Rough figures, taken from calculations and perturbed at random

Task: estimate the approximate HSE06 result for the La-on-Hf substitution and one F atom in place of a host O atom on neighbouring sites in HfO2 in Pca21.
Answer: E_C − ε(0/-2) 0.43 eV

Q: What does approximate HSE06 give for a S-for-C substitution adjacent to a vanadium-for-Si substitution in 4H-SiC?
A: The Ec − ε(+3/+2) is 3.18 eV.